Rough figures, taken from calculations and perturbed at random

beta-Ga2O3, vacancy–Ca defect pair (Va_{Ga}–Ca_{Ga}); approximate HSE06 (remark: Ca_Ga–v_Ga can rearrange into a lower defect; the host may rearrange around v_Ga(-2); v_Ga can rearrange into a lower defect); binding energy (positive if they attract) (Fermi level at mid-gap): 0.57 eV